Machine-learning estimates, not calculations

According to ML-HSE06, the S_O substitutional defect adjacent to In substituting for Ge in quartz-type GeO2 (remark: shallow levels aren't counted) has an energy of the 0/-1 transition above the valence band top of 2.66 eV.
At the ML-HSE06 level, the Co interstitial and F substituting for O side by side in bixbyite Y2O3 (remark: shallow levels aren't counted) shows a distance of the +1/0 level below the conduction band of 0.96 eV.